# A fitted model's guesses for real and hypothetical materials

We ran ML-DFT (r2SCAN) on Ag3Sn (#221) (remark: without LO-TO splitting) and found that its highest phonon wavenumber at q = 0 (without LO–TO splitting) is 140 1/cm.

When the Se impurity in Ru at T = 500 K is calculated with ML-DFT (r2SCAN), the ΔG_seg at grain boundaries is -1.3 eV.

When the (010) facet of Cu3Co2Si5 (#19) is calculated with ML-RPBE, the hydrogen adsorption energy calculated with the RPBE functional is -0.2 eV.

When MgSc2Se2S2 (#2) is calculated with ML-DFT (r2SCAN), the effective mass of a hole (m*_h) is 0.6 m₀.

We ran ML-r2SCAN with HSE06 band edges on H-terminated diamond(111) contacted by WNi4 (remark: this method failed a lab check) and found that its E_c − E_F at the interface is 4.7 eV.

We ran ML-r2SCAN+rVV10 with HSE06 band edges on monolayer MoSe2 on Zn(0001) (remark: this method failed a lab check) and found that its E_c − E_F at the interface is 0.6 eV.

When InBO3(10-11) [R-3c] covered by Si(100) [Fd-3m] is calculated with ML-r2SCAN+rVV10 with HSE06 band edges, the valence band offset E_v(Si) − E_v(InBO3) is 3.6 eV.

When 45.7ZnO–37.2SnO2–6.4Ga2O3–10.6WO3 glass (mol%) is calculated with ML-DFT (r2SCAN) (remark: a learned potential made the glass), the static dielectric constant is 15.

We ran an ML model of the study of adsorption in HSE06 (starting from r2SCAN+rVV10's structures) on the (001) facet of LiZn2GaS4 (#121) and found that its E_ad of O using HSE06 is 2.3 eV.

We ran ML-DFT (r2SCAN) on La3PS6 (#36) and found that its E_f is -1.9 eV per atom.

We ran ML-DFT (r2SCAN) on LaMg2ScO5 (P21/c) and found that its electron effective mass m* is 1.6 m₀.

We ran ML-r2SCAN+U on MnPtZrO6 (#102) and found that its modulus of elasticity in shear is 89 GPa.

We ran ML-DFT (r2SCAN) on TmTi4B10 (Cmmm) (remark: 4f levels left out) and found that its estimated energy band gap is 0.0 eV.

We ran ML-r2SCAN+rVV10 with HSE06 band edges on Pt_Ga in BaLaGaTiO6 (#216) (at the allowed chemical potentials that minimize its formation energy) (remark: further charges may be stable) and found that its midgap formation energy is 0.6 eV.

When B13H9Ti3O (Cc) is calculated with ML-r2SCAN+rVV10, the effective mass of a hole (m*_h) is 4 m₀.

When the interface between amorphous Sc0.9Mg0.1O1.45 and 1L WSe2 is calculated with ML-r2SCAN with hybrid band edges (remark: a learned potential made the glass; this method failed a lab check), the conduction band offset E_c(Sc0.9Mg0.1O1.45) − E_c(WSe2) is 2.2 eV.

We ran ML-DD-RSH-CAM on V_F in SrZn(CO3)F2 (#176) (remark: further charges may be stable) and found that its (0/-1) CTL above the VBM is 7.8 eV.

When the (110) facet of ZrSi2O6 (#136) is calculated with ML-DFT (r2SCAN), the ionization potential is 7.6 eV.

We ran ML-r2SCAN with HSE06's shift on amorphous B43Al31Te15Ge11 oxide (remark: a learned potential made the glass; this method failed a lab check) and found that its estimated optical gap E_opt from Tauc extrapolation is 4.7 eV.

We ran an ML model of a dielectric-dependent hybrid + spin-orbit coupling on β-Ga1.75In0.25O3/β-Al1.25In0.25Ga0.5O3, pseudomorphic on β-Al0.75In0.5Ga0.75O3(001) (remark: this method failed a lab check) and found that its valence band offset E_v(β-In0.25Ga1.75O3) − E_v(β-Al1.25In0.25Ga0.5O3) is 0.2 eV.

We ran ML-DFT (r2SCAN) on the (111) facet of CsCl-type RhZn and found that its DFT-r2SCAN adsorption energy of atomic fluorine is -0.4 eV.

We ran ML-DFT (r2SCAN) on MnPdPtCu (I-4m2) and found that its Drude plasma energy ħΩ_p is 3.7 eV.

We ran ML-DFT (r2SCAN) on the a-SiO2/a-HfO2 interface with Nb–Ta oxide interlayer (cation ratio 50:50) (remark: a learned potential made the glass; this method failed a lab check; the HfO2 is largely crystalline) and found that its ΔVt is -0.22 V.

When Si(110) contacted by Rh2Sn, with Cl segregated at the interface is calculated with ML-r2SCAN with HSE06 band edges (remark: this method failed a lab check), the E_c − E_F at the interface is 0.6 eV.